Surrogate-model predictions for possibly hypothetical materials (not calculations):

Within ML-r2SCAN+rVV10, rhombohedral CsNpTeO (#160) is found to have a hole mass of 2.52 m_e.